# Neural-network predictions (not first-principles results)

We ran ML-r2SCAN meta-GGA on RhMnScSi₂ (space group I4̄m2, #119) and found that its ρλ is 26.4 ×10⁻¹⁶ Ω m². When IrCoY₄ (space group C2/c, #15) is calculated with ML-r2SCAN meta-GGA, the ρλ is 34.4 ×10⁻¹⁶ Ω m². We ran ML-r2SCAN meta-GGA on Au₆AlMn₄Ti (space group Cmcm, #63) and found that its ρλ is 17.1 ×10⁻¹⁶ Ω m². We ran ML-r2SCAN meta-GGA on Al₄ZnTa (space group Cmmm, #65) and found that its ρλ is 14.8 ×10⁻¹⁶ Ω m². We ran ML-r2SCAN+U+rVV10 on Ag2CoF5 (space group Pbam) and found that its ρλ is 67 ×10⁻¹⁶ Ω m². When Sr2Ho2Sb2As (space group I4/mmm) is calculated with ML-r2SCAN+rVV10, the ρλ is 33.2 ×10⁻¹⁶ Ω m². We ran ML-r2SCAN meta-GGA on MgY₂Si (space group P4/mmm, #123) and found that its ρλ is 24.3 ×10⁻¹⁶ Ω m². When Al₃CuGa₁₂ (space group P4/mmm, #123) is calculated with ML-r2SCAN meta-GGA, the ρλ is 7.7 ×10⁻¹⁶ Ω m². We ran ML-r2SCAN meta-GGA on InGa₄Cu₂₇Si₆Ni (space group P4/mmm, #123) and found that its ρλ is 10.8 ×10⁻¹⁶ Ω m². We ran ML-r2SCAN meta-GGA on Ti₅Ge₃N (space group P6₃/mcm, #193) and found that its ρλ is 21.7 ×10⁻¹⁶ Ω m². When Co₃Ga₃InV₃Ge (space group P4/nmm, #129) is calculated with ML-r2SCAN meta-GGA, the ρλ is 23.2 ×10⁻¹⁶ Ω m². We ran ML-r2SCAN meta-GGA on BiPd₂Zr₄ (space group Pccm, #49) and found that its ρλ is 24.3 ×10⁻¹⁶ Ω m². We ran ML-r2SCAN meta-GGA on Ba₃GaZn₄Y₂ (space group P4̄m2, #115) and found that its ρλ is 26.0 ×10⁻¹⁶ Ω m². We ran ML-r2SCAN meta-GGA on CaC₃ (space group R3̄m, #166) and found that its ρλ is 16.6 ×10⁻¹⁶ Ω m². We ran ML-r2SCAN meta-GGA on GaAuCu (space group Cmcm, #63) and found that its ρλ is 10.5 ×10⁻¹⁶ Ω m². When Ag₂Cu₂LaSrP₄ (space group Cm, #8) is calculated with ML-r2SCAN meta-GGA, the ρλ is 27.6 ×10⁻¹⁶ Ω m². When SrInCd2 (space group Cmcm) is calculated with ML-r2SCAN meta-GGA, the ρλ is 21.4 ×10⁻¹⁶ Ω m². We ran ML-r2SCAN meta-GGA on Mn₂La₂C₃ (space group C2/m, #12) and found that its ρλ is 25.4 ×10⁻¹⁶ Ω m². We ran ML-r2SCAN meta-GGA on IrCo₉Ge₂ (space group P4/mmm, #123) and found that its ρλ is 11.0 ×10⁻¹⁶ Ω m². We ran ML-r2SCAN meta-GGA on Ca₂ZrCd₇Ge₃Pt (space group Fmmm, #69) and found that its ρλ is 32.4 ×10⁻¹⁶ Ω m². We ran ML-r2SCAN+rVV10 on Bi₃Te (space group R3̄m, #166) and found that its ρλ is 9.1 ×10⁻¹⁶ Ω m². We ran ML-r2SCAN meta-GGA on Sc3Pt2Si2 (space group Cmcm) and found that its ρλ is 22.0 ×10⁻¹⁶ Ω m². When Pd₂AuV (space group P4/mmm, #123) is calculated with ML-r2SCAN meta-GGA, the ρλ is 11.4 ×10⁻¹⁶ Ω m². We ran ML-r2SCAN meta-GGA on HfCrSn2Mo4 (space group Cm) and found that its ρλ is 28.5 ×10⁻¹⁶ Ω m².